Calculated results with some random noise added

formula & space group & system & method & remark & E(-2/-4) − E_VBM [eV] \\
\hline
o-HfO2 & Pca21 & Ti on Hf's site next to a vacancy of Hf & approximate HSE06 & Ti_Hf–v_Hf(-4) may not be converged; Ti_Hf–v_Hf can rearrange into a lower defect & 2.48 \\